Estimated by a model fitted to DFT

monoclinic ZrO₂ [P2₁/c, #14], K_Zr-N_O pair / ML-HSE06 (remark: shallow levels aren't counted) / transition level ε(4-/2-) measured down from the CBM: 2.26 eV
AlN, Be_Al-C_Al pair / ML-predicted HSE06 (remark: shallow levels aren't counted) / transition level ε(2-/0) measured down from the CBM: 1.08 eV
rutile SnO2 [P42/mnm], B on Sn's site next to Li on Sn's site / estimated HSE06 (remark: shallow levels aren't counted) / transition level ε(3-/2-) measured down from the CBM: 0.83 eV
cubic In₂O₃, B_In-Mn_In pair / surrogate HSE06 (remark: shallow levels aren't counted) / transition level ε(+/2+) measured down from the CBM: 1.86 eV